# Estimates from a network trained on simulations for known or invented materials (not calculations)

With ML-DFT (r2SCAN), we obtain for Sr2AgAu4Zn3 [P-4m2] a G of 14.6 GPa.
Calculations on the interface between TaNi2Ga and Si(110), with W segregation with ML-r2SCAN with HSE06 band edges (remark: this method failed a lab check) yield an n-type Schottky barrier of 0.46 eV.
Calculations on Sr6FeRh2O12 [C2/m] with ML-r2SCAN+U yield a K_0 of 133 GPa.
Calculations on non-crystalline (HfO2)0.643(Al2O3)0.19(PbO)0.167 with ML-r2SCAN+rVV10 (remark: a learned potential made the glass) yield a mass density ρ_m of 7.73 g/cm3.
With ML-r2SCAN+U, we obtain for K2Cu3(SeO3)4 [C2/m] a predicted band gap E_g of 2.02 eV.
With ML-hybrid DFT (HSE06), we obtain for interstitial O in Gd3BiO4Cl4 [Amm2] (remark: further charges may be stable) a (+1/0) donor level above the valence band of 0.79 eV.
Calculations on a Ti8C5(0001)/Sm(0001) junction with ML-r2SCAN+rVV10 (remark: this method failed a lab check) yield a work of separation of 3.26 J/m².
Calculations on the (001) facet of Bi2IrO7 [P21/c] with ML-r2SCAN+rVV10 yield a surface energy γ of 0.69 J/m².
Calculations on Al2N [P3m1] with ML-PBEsol + spin-orbit coupling yield a room-temperature resistivity of 11.1 μΩ cm.
With ML-hybrid DFT (HSE06), we obtain for MgCa2PtO5 [P-31m] a high-frequency dielectric constant of 4.20.
With ML-DFT (r2SCAN), we obtain for Hf3FeB5 [Cmc21] a G of 204 GPa.
Calculations on a neutral missing nitrogen atom in Sc2TiAlN [P4/mmm] (N-rich growth conditions) with ML-DFT (r2SCAN) yield a formation energy E_f of 4.76 eV.
With ML-DFT (r2SCAN), we obtain for HfCoMn [Imma] a Drude plasma frequency of 3.64 eV.
Calculations on amorphous As41La22Te37 with ML-r2SCAN+rVV10 (remark: a learned potential made the glass) yield an elastic modulus of 30.3 GPa.
With ML-DFT (r2SCAN), we obtain for HfGa14Fe9Si2 [P2/c] a formation energy per atom of -0.13 eV/atom.
Calculations on the (010) facet of Sn3B3O7F [Pna21] with ML-DFT (r2SCAN) yield an IP of 5.94 eV.